Machine-learning estimates, not calculations

Q: What does ML-predicted HSE06 give for a pair made of a tellurium substitutional on oxygen and a zirconium substitutional on hafnium (Te_O–Zr_Hf) in monoclinic hafnium dioxide (P2_1/c, No. 14)?
A: The Eb (positive if bound) for neutral defects is 0.16 eV.

Q: What does ML-HSE06 give for a pair made of a barium substitutional on aluminum and an indium substitutional on aluminum (Ba_Al–In_Al) in theta-aluminium oxide?
A: The Eb (positive if bound) for EF at the CBM is 0.02 eV.